The material of interest, VKCs2Cl6, has an ML-estimated energy gap of 2.00 eV.